Throughout this document, values are a machine-learned model's estimates of what the named functional would produce, not calculations or measurements. Some random noise has been added.

According to surrogate HSE06, the pair binding energy for the Ti interstitial in the first coordination shell of Pt on a host lattice site in germanium (remark: all defects neutral) equals about 1.95 eV.
The surrogate HSE06 prediction for the pair binding energy (neutral charge states, negative if unbound) of a defect pair in SiGe with Cr substituting for Ge next to the Sc-on-Si substitution is 1.9 eV.
Evaluating the pair binding energy (energy of the isolated neutral defects minus that of the neutral pair) for F occupying one Ge site next to the Co interstitial in germanium with surrogate HSE06 gives 2.0 eV.
Within surrogate HSE06, the complex binding energy (sum of the two neutral formation energies minus that of the neutral pair) for Nb at an interstitial site directly beside the Cu-on-Si substitution in silicon comes to 2.4 eV.
As for Sc occupying one Si site paired with the Ag_i defect at nearest-neighbour distance in SiGe, ordered as zinc blende (the real alloy is random) (remark: all defects neutral), the defect-defect binding energy with surrogate HSE06 comes out at 1.5 eV.
The entry for Sc at an interstitial site held at a dopant-vacancy complex of composition Sn4V in silicon (remark: all defects neutral) records the surrogate HSE06 binding energy of the added interstitial as 1.2 eV.
Checked the surrogate HSE06 stepwise interstitial binding energy for the Au interstitial attached to a monovacancy with one B substituted in its first shell in Ge (Fd-3m) (remark: all defects neutral) and got 4.78 eV.
Next is the nearest-neighbour configuration of substitutional Zn on the Ge site and Au substituting for Si in SiGe (F-43m), where surrogate HSE06 puts the binding energy (neutral pair relative to its separate neutral parts, positive if bound) at 1.0 eV.
Q: What is the surrogate HSE06 neutral-pair binding energy for Mg occupying one Si site directly beside interstitial H in SiGe? A: about 2.1 eV.
If you need the stepwise interstitial binding energy for the complex formed when one Al atom in an interstitial position joins a dopant-vacancy complex of composition N2V in Ge (Fd-3m) (remark: all defects neutral), surrogate HSE06 gives 4.97 eV.
Going by surrogate HSE06, the total binding energy for a single CN2V defect in Si (Fd-3m) (remark: all defects neutral) should be about 5.6 eV.
[surrogate HSE06] The overall binding energy for the vacancy-dopant cluster Be2Se2V in Ge (Fd-3m) (remark: all defects neutral) is 6.1 eV.
Estimated interstitial detachment energy (cost of moving the added interstitial far from the cluster, all species neutral) for an extra Ti atom between lattice sites added to a vacancy whose nearest neighbours include four C in germanium (surrogate HSE06): 5.3 eV.
In surrogate HSE06, the trapping energy (energy released when the neutral cluster binds one more neutral interstitial) associated with interstitial Cu attached to the dopant-decorated vacancy NV in silicon is 3.6 eV.
Next is C on a host lattice site and an interstitial Cl atom on neighbouring sites in germanium (remark: all defects neutral), where surrogate HSE06 puts the pair binding energy at 0.4 eV.
Q: What is the surrogate HSE06 incremental interstitial binding energy for Li at an interstitial site added to a vacancy with two Bi on neighbouring lattice sites in Si (remark: all defects neutral)? A: about 0.8 eV.
